Calculated results with some random noise added

[approximate HSE06] wurtzite AlN, single Sc atom replacing Al and Li on the Al sublattice on neighbouring sites: transition level for +1/0 relative to the VBM = 0.99 eV
[approximate HSE06] 3C-SiC [F-43m], carbon vacancy: transition level above valence band (+1/0) = 1.62 eV
[approximate HSE06] wurtzite GaN, Cd_Ga-P_N complex (remark: Cd_Ga–P_N(+5) can rearrange into a lower defect; Cd_Ga–P_N(+5) may not be converged; Cd_Ga–P_N(+4) can rearrange into a lower defect; Cd_Ga–P_N(+4) may not be converged; Cd_Ga–P_N can rearrange into a lower defect): ε(+5/+4) − E_V = 0.36 eV
[approximate HSE06] tetragonal SrTiO3, Mg on Ti's site next to interstitial H (remark: sensitive to the host's soft mode; the perfect host can distort, which the reference lacks; the host may rearrange around Mg_Ti–H_i(+1)): thermodynamic charge transition level (+1/-1) from the valence band = 0.66 eV
[approximate HSE06] α-Al2O3 [R-3c], V_Al vacancy (remark: v_Al can rearrange into a lower defect): transition level above valence band (0/-1) = 0.98 eV
[approximate HSE06] polar orthorhombic HfO2, one Al atom in place of a host Hf atom and the F_O substitutional defect side by side: thermodynamic charge transition level (0/-2) from the valence band = 5.56 eV